Estimates, from a fitted model

Table. ML-estimated coefficient of thermal expansion [10⁻⁶/K].
RbP: 31
Nd1.71Bi0.29Ir2O7: 7.6
Ce<sub>0.25</sub>Gd<sub>0.75</sub>In<sub>2</sub>: 17
GaGe<sub>12</sub>O<sub>5</sub>: 11
Bi<sub>3</sub>C: 16
Nb0.29Mo0.71: 5.8
Nb<sub>2</sub>PbS<sub>2</sub>O<sub>11</sub>: 11
CoFeSiO<sub>4</sub>: 9
Ca<sub>3</sub>Al<sub>2</sub>Si<sub>3</sub>S<sub>12</sub>: 11
Sm2CoO4: 11
Fe3O5: 10
CaCu<sub>3</sub>Fe<sub>0.1</sub>Ti<sub>3.9</sub>O<sub>12</sub>: 9
Ba2ZrAu2O7: 10
Ca<sub>5</sub>P<sub>3</sub>O<sub>12.89</sub>H<sub>0.89</sub>F<sub>0.09</sub>Cl<sub>0.032</sub>Br<sub>0.008</sub>: 13
Li<sub>0.9</sub>Na<sub>0.1</sub>MgAs: 17
Al<sub>2</sub>Mn: 15
RbSrBr<sub>3</sub>: 35
RuBe<sub>5</sub> [#216]: 9
Si<sub>3</sub>Fe<sub>2</sub>: 10
La<sub>3</sub>FeO<sub>6</sub>: 9
ClFe<sub>2</sub>Zn: 18
CaRuCl<sub>6</sub> [#225]: 23
Ag0.9Sb0.1: 22
Sm<sub>2</sub>ZnO<sub>4</sub>: 9
Ge<sub>3</sub>(GdO<sub>3</sub>)<sub>4</sub> [#220]: 6.1
Ag<sub>3</sub>Sn<sub>2</sub>F<sub>7</sub>: 24
Ge6F10O7: 14
Mo<sub>10</sub>O<sub>29</sub>: 17
Cl<sub>2</sub>Ge [#19]: 29
Cu<sub>0.18</sub>Zn<sub>0.82</sub>S: 8
Ti<sub>2</sub>Hg<sub>6</sub>O<sub>7</sub>: 18
C<sub>2</sub>Rh<sub>3</sub>Sb: 9